{"compound": "Ca3MgSnTe5", "space_group": "Imm2, orthorhombic", "method": "ML-r2SCAN+rVV10", "bulk elastic modulus [GPa]": 42.4}
{"compound": "MgNiPtO4", "space_group": "Imma", "method": "ML-r2SCAN+U", "rigidity modulus [GPa]": 58}
{"compound": "amorphous Sb-Te-Se (42 at.% Te and 10 at.% Se, balance Sb)", "method": "ML-DFT (r2SCAN)", "remark": "a learned potential made the glass", "static dielectric constant": 41.8}
{"compound": "HTiO(PO4)", "space_group": "P21, monoclinic", "method": "ML-DFT (r2SCAN)", "me* [mₑ]": 6.7}
{"compound": "Al-ended Ti2AlN(0001)–AgMg(110) interface", "method": "ML-r2SCAN+rVV10", "remark": "this method failed a lab check", "ideal work of separation [J/m2]": 2.16}
{"compound": "AgAuF4", "space_group": "Cmc21, orthorhombic", "method": "ML-r2SCAN+rVV10", "E_form [eV atom⁻¹]": -1.27}
{"compound": "TlDy2InSe4", "space_group": "R-3m, rhombohedral", "system": "Se-on-In antisite, optimal growth conditions for forming the defect", "method": "ML-r2SCAN with HSE06 band edges", "remark": "further charges may be stable", "defect formation energy E^f for a mid-gap Fermi level [eV]": 0.64}
{"compound": "amorphous Se-Te-Si-Ge (37 at.% Te, 11 at.% Si and 9 at.% Ge, balance Se)", "method": "an ML model of a learned potential", "volumetric mass density [g/cm³]": 4.38}
{"compound": "Si3N4", "space_group": "I-42m, tetragonal", "system": "interstitial N, optimal growth conditions for forming the defect", "method": "ML-r2SCAN with HSE06 band edges", "remark": "further charges may be stable", "defect formation energy E^f for a mid-gap Fermi level [eV]": 6.51}
{"compound": "(C4H4Sc2)(C2Br2)", "space_group": "P-1, triclinic", "system": "(101) facet", "method": "ML-r2SCAN+rVV10", "E_vac − E_VBM [eV]": 5.74}
{"compound": "K4HgF4", "space_group": "I4/m, tetragonal", "method": "ML-r2SCAN+rVV10", "hole effective mass mh* [mₑ]": 4.8}
{"compound": "IrGe/β-Ga2O3(-201)", "method": "ML-r2SCAN with HSE06 band edges", "remark": "this method failed a lab check", "ΦBn [eV]": 0.55}
{"compound": "TiAs", "space_group": "Fm-3m, cubic", "system": "(111) facet", "method": "ML-DFT (r2SCAN)", "surface formation energy [J/m2]": 1.64}
{"compound": "C15H15N3O5S", "space_group": "P-1", "method": "ML-r2SCAN+rVV10", "me* [mₑ]": 8.8}
{"compound": "Cd3(AsO4)2", "space_group": "P21/c, monoclinic", "system": "(010) facet", "method": "ML-r2SCAN+rVV10", "E_vac − E_VBM [eV]": 7.46}
{"compound": "Si0.7Sc0.3O1.85/ML WS2", "method": "ML-r2SCAN with hybrid band edges", "remark": "a learned potential made the glass; this method failed a lab check", "electron injection barrier [eV]": 2.39}
{"compound": "amorphous Si22.9Al20.3O18.2N38.7", "method": "ML-r2SCAN+rVV10", "remark": "a learned potential made the glass", "Young's modulus of elasticity [GPa]": 208}
{"compound": "InxGa1−xAs (x = 0.0625)/GaAs heterojunction on InP(001)", "method": "ML-HSE06+SOC", "remark": "this method failed a lab check", "valence band offset Ev(first layer) − Ev(second layer) [eV]": -0.01}
{"compound": "Tl2HfSi4O11·2H2O", "space_group": "P4212, tetragonal", "method": "ML-hybrid DFT (HSE06)", "predicted band gap Eg [eV]": 5.62}
{"compound": "CuInSiTe4", "space_group": "I-4, tetragonal", "method": "ML-r2SCAN+rVV10", "remark": "without LO-TO splitting", "highest phonon wavenumber at q = 0 (without LO–TO splitting) [cm-1]": 359}
{"compound": "TlPO3", "space_group": "P-3c1", "system": "Co on Tl's site, in the growth that favours it most", "method": "ML-r2SCAN with HSE06 band edges", "remark": "further charges may be stable", "defect formation energy E^f for a mid-gap Fermi level [eV]": 1.41}
{"compound": "HfSc7N8", "space_group": "Fm-3m, cubic", "method": "ML-DFT (r2SCAN)", "ρ(300 K) [micro-ohm cm]": 12.2}
{"compound": "ScMnGe2", "space_group": "Cmcm, orthorhombic", "system": "(150) facet", "method": "ML-r2SCAN+rVV10", "work function Φ [eV]": 4.12}
{"compound": "CuSr(SO4)2", "space_group": "C2/m", "method": "ML-hybrid DFT (HSE06)", "remark": "without LO-TO splitting", "highest phonon wavenumber at q = 0 (without LO–TO splitting) [cm-1]": 1262}
{"compound": "CdMgSe2", "space_group": "P-4m2, tetragonal", "method": "ML-HSEsol", "predicted band gap Eg [eV]": 2.47}
{"compound": "Rb2CrCl4", "space_group": "I4/mmm, tetragonal", "system": "(101) facet", "method": "ML-r2SCAN+rVV10", "work function Φ [eV]": 3.17}
{"compound": "Ir", "space_group": "Fm-3m, cubic", "system": "Ag in dilute solid solution", "method": "ML-DFT (r2SCAN)", "enthalpy of solution from the pure element [eV]": 1.61}
{"compound": "CaSnO3(001)–Sn(100) interface", "method": "ML-r2SCAN+rVV10", "remark": "this method failed a lab check", "ideal work of separation [J/m2]": 1.01}
{"compound": "amorphous Al86Co14 oxynitride with 34% N", "method": "ML-DFT (r2SCAN)", "remark": "a learned potential made the glass", "static dielectric constant": 10.0}
{"compound": "YxBi1−xGaO3 (x = 0.5)/SrxPb1−xSnO3 (x = 0.5) heterojunction on BaZrO3(001)", "method": "an ML model of a dielectric-dependent hybrid+SOC", "remark": "this method failed a lab check", "valence band offset Ev(first layer) − Ev(second layer) [eV]": 0.43}
{"compound": "CaZrCrO6", "space_group": "P-1, triclinic", "system": "Al-on-Zr substitution, optimal growth conditions for forming the defect", "method": "ML-r2SCAN with HSE06 band edges", "remark": "further charges may be stable", "defect formation energy E^f for a mid-gap Fermi level [eV]": 1.47}
{"compound": "amorphous lanthanum titanium zinc oxide (La0.56Ti0.24Zn0.2O1.52)", "method": "ML-r2SCAN+rVV10", "remark": "a learned potential made the glass", "Young's modulus of elasticity [GPa]": 88}